Properties predicted by machine learning for materials that may not exist (not first-principles results)

[ML-r2SCAN] V4Mo3P (No. 123): unscreened free-electron (Drude) plasma energy = 4.09 eV
[ML-r2SCAN] Ti7Pd (No. 225): unscreened free-electron (Drude) plasma energy = 3.24 eV